Estimates, from a fitted model

# ML-estimated elastic constant C11 [GPa]; ML-estimated Debye temperature Θ_D [K]; ML-estimated volume per atom V₀ [Å^3]
PrVSe₂O₁₀ 98, 330, 13.83
Sm₀.₉₇Hf₀.₀₃ [P6₃/mmc, #194] 61, 170, 33.0
F₂ 6.3, 160, 15.15
Ir₇Al₃ 415, 320, 13.95
HfMo 242, 260, 18.51
NiBrF 108, 240, 17.64
DySiPd₃ 192, 260, 16.49